Calculated results with some random noise added

According to approximate HSE06, one Mg atom in place of a host Hf atom in the first coordination shell of one Ti atom in place of a host Hf atom in Hf0.5Zr0.5O2 in hafnia's polar orthorhombic form, with Hf and Zr in alternate (001) planes (remark: the host may rearrange around Mg_Hf–Ti_Hf(+1)) has a +1/0 thermodynamic level (from VBM) of 0.7 eV.
At the approximate HSE06 level, the Si_Zr-Ta_Zr pair in monoclinic ZrO2 shows a stabilization energy of the pair in Si_Zr(0) + Ta_Zr(+1) → Si_Zr–Ta_Zr(+1) of 0.04 eV.